Rough figures, taken from calculations and perturbed at random.

Density functional theory with approximate r2SCAN+rVV10 with HSE06 band edges puts the conduction band offset (Mo0.75W0.25Te2 relative to GaS) for a W0.25Mo0.75Te2/GaS van der Waals heterostructure at -0.06 eV.
With approximate DFT-r2SCAN, the grain boundary segregation free energy for Mn in Co at 400 K is about -0.2 eV.
The approximate r2SCAN+rVV10 with HSE06 band edges result for the valence band offset (MnTiO3 relative to Ba2HfS4) of the rhombohedral MnTiO3(10-14)/tetragonal Ba2HfS4(001) interface is -1.02 eV.
In this work, the (4−/2−) thermodynamic transition level below the conduction band edge for a Si atom occupying a Hf lattice site neighboring a Sr atom occupying a Hf lattice site (SiHf–SrHf) in monoclinic HfO2 (remark: some electrons of Si_Hf–Sr_Hf(-4) may be the host's own) at the approximate DFT-HSE06 level is about 0.4 eV.
For the Mn-on-Ga or Mn-on-In substitutional defect at the interface of In0.25Ga0.75N on (0001) GaN (at a coverage of 2.85 × 10¹⁴ atoms cm⁻²) (remark: a nearly equal site gives another shift), the E_rel (replacing Ga, GaN atomic layer 3, ref. main interface site) at the approximate DFT-r2SCAN level of theory is about 0.1 eV.
If you need the (−/0) thermodynamic transition level above the valence band edge for a Ge atom occupying a Si lattice site neighboring a Sn atom occupying a Si lattice site (GeSi–SnSi) in α-quartz SiO2, approximate DFT-HSE06 gives 6.4 eV.
Approximate HSE06 (Ansatz, on a learned potential's structure, coarse mesh) puts the grain boundary segregation energy per defect for W Σ5(310) GB + V_W (tight site) at -3.64 eV.
Entry for the hexagonal MoSe2(0001)/orthorhombic SiS2(010) interface: approximate r2SCAN+rVV10 with HSE06 band edges valence band offset (MoSe2 relative to SiS2) = about 1.95 eV.
Entry for Al0.375Ga0.625As0.5625Sb0.4375/In0.125Ga0.875As0.5625Sb0.4375 on InP(001): approximate HSE06 + spin-orbit coupling conduction band offset (In0.125Ga0.875As0.5625Sb0.4375 relative to Al0.375Ga0.625As0.5625Sb0.4375) = -0.58 eV.
With exchange and correlation described by approximate DFT-r2SCAN, the single-vacancy formation energy for migration of the Ge(Nb)–Vac(Nb) pair in Nb (Im-3m, bcc) is 3.0 eV.
Checked the approximate DFT-r2SCAN E_seg (from bulk Si) for Ga replacing Ge or Si at the interface between Si0.75Ge0.25 and the Si(110) substrate (at a coverage of 1.19 × 10¹⁴ atoms cm⁻²) (remark: the alloy is an ordered stand-in) and got about -0.1 eV.
Note that the approximate r2SCAN+rVV10 with HSE06 band edges n-type Schottky barrier height for tetragonal YSi2(001)/monoclinic Gd3BiO3(100) (remark: this method failed a lab check: a barrier's change between two metals on one substrate; 4f levels left out) is 0.78 eV.
Checked the approximate PBE0 pairing energy (Zn(Al)^- + Vac(N)^2+ → (Zn(Al)-Vac(N))^+, isolated defects minus complex) for a Zn atom occupying an Al lattice site neighboring a N vacancy defect (ZnAl–VN) in wurtzite AlN and got 1.85 eV.
Going by approximate DFT-HSE06, the (2−/0) thermodynamic transition level below the conduction band edge for a P atom occupying a Si lattice site neighboring a P atom occupying a Si lattice site (PSi–PSi) in sinoite (Si2N2O) should be 1.34 eV.
Applied to the rhombohedral InBO3(10-14)/cubic YN(100) interface, approximate r2SCAN+rVV10 with HSE06 band edges gives the conduction band offset (InBO3 relative to YN) as 0.0 eV.
Estimated E(d = 4.52 Å) − E(nearest pair) for q = 0 (lowest found) for a N atom occupying an O lattice site neighboring a Nb atom occupying a Zr lattice site (NO–NbZr) in monoclinic ZrO2 (approximate DFT-r2SCAN): 0.46 eV.
Modelling N on O's site next to P on Ge's site in alpha-quartz GeO2 (P3121) with approximate DFT-HSE06, one finds that the (0/+) thermodynamic transition level above the valence band edge is 2.0 eV.
With exchange and correlation described by approximate r2SCAN+rVV10 with HSE06 band edges, the conduction band offset (MoSTe relative to WSTe) for MoSTe on WSTe is about -0.48 eV.
